Surrogate-model predictions

| Crystal | Method | Remark | Work of separation W$_{sep}$ [J/m2] |
|---|---|---|---|
| tetragonal Zr$_2$Si(001) on a tetragonal PaAs$_2$(001) substrate | ML-r2SCAN+rVV10 | - | 3.1 |
| CsCl-type NdZn(111) on a tetragonal InGaSb$_2$(001) [zincblende (100)] substrate | ML-r2SCAN+rVV10 | this method failed a lab check: work of separation | 2.1 |
| cubic LaCd(111) on a tetragonal CoSn$_2$(100) substrate | ML-r2SCAN+rVV10 | - | 2.6 |
| L-Mg$_2$NF(001) on a cubic AlAs(110) substrate | ML-r2SCAN+rVV10 | - | 0.7 |